Machine-learning estimates, not calculations

1. Fd-3m LuRh2(110) on Im-3m V(110): ML-estimated r²SCAN+rVV10 work per unit area to separate the interface into two free surfaces 5.2 J/m^2
2. Ce(001)–spinel-type ZnAl₂O₄(001) interface: ML-estimated r²SCAN+rVV10 (remark: this method failed a lab check: a work of adhesion's change between two substrates) reversible work per unit area to separate the interface into two free surfaces 1.8 J/m^2